ZnMo on amorphous HfO2 was studied in ML-r2SCAN meta-GGA (remark: a learned potential made the glass; this method failed a lab check), where its effective gate work function φ<sub>m</sub>,eff equals 3.82 eV.
Ga3La on amorphous HfO2 was studied in ML-r2SCAN meta-GGA (remark: a learned potential made the glass; this method failed a lab check), where its effective gate work function φ<sub>m</sub>,eff equals 3.36 eV.
MoNi on amorphous Al2O3 was studied in ML-r2SCAN meta-GGA (remark: a learned potential made the glass; this method failed a lab check), where its effective gate work function φ<sub>m</sub>,eff equals 4.29 eV.
Zr3Sb on amorphous HfO2 was studied in ML-r2SCAN meta-GGA (remark: a learned potential made the glass; this method failed a lab check), where its effective gate work function φ<sub>m</sub>,eff equals 3.48 eV.
Sr<sub>3</sub>Au deposited on a-HfO<sub>2</sub> was studied in ML-r2SCAN meta-GGA (remark: a learned potential made the glass; this method failed a lab check), where its effective gate work function φ<sub>m</sub>,eff equals 3.24 eV.
Within ML-r2SCAN meta-GGA, largely disordered RuMg deposited on a-Al<sub>2</sub>O<sub>3</sub>, interfacial oxygen 7 nm⁻² (remark: a learned potential made the glass; this method failed a lab check) is found to have an effective gate work function φ<sub>m</sub>,eff of 3.82 eV.
Within ML-r2SCAN meta-GGA, LuTi deposited on a-ZrO<sub>2</sub> (remark: a learned potential made the glass; this method failed a lab check) is found to have an effective gate work function φ<sub>m</sub>,eff of 3.58 eV.
crystalline SrWN<sub>2</sub> deposited on a-HfO<sub>2</sub>, interfacial oxygen 4.5 nm⁻² was studied in ML-r2SCAN meta-GGA (remark: a learned potential made the glass; this method failed a lab check), where its effective gate work function φ<sub>m</sub>,eff equals 3.91 eV.
Ta<sub>3</sub>Hf deposited on a-Al<sub>2</sub>O<sub>3</sub> was studied in ML-r2SCAN meta-GGA (remark: a learned potential made the glass; this method failed a lab check), where its effective gate work function φ<sub>m</sub>,eff equals 3.74 eV.
Ru<sub>3</sub>Ba deposited on a-ZrO<sub>2</sub>, interfacial oxygen 7 nm⁻² was studied in ML-r2SCAN meta-GGA (remark: a learned potential made the glass; this method failed a lab check), where its effective gate work function φ<sub>m</sub>,eff equals 3.73 eV.
crystalline Nb<sub>3</sub>ScN<sub>4</sub> deposited on a-Al<sub>2</sub>O<sub>3</sub> was studied in ML-r2SCAN meta-GGA (remark: a learned potential made the glass; this method failed a lab check), where its effective gate work function φ<sub>m</sub>,eff equals 3.52 eV.
Within ML-r2SCAN meta-GGA, W3Mo on amorphous SiO2 (remark: a learned potential made the glass; this method failed a lab check) is found to have an effective gate work function φ<sub>m</sub>,eff of 4.10 eV.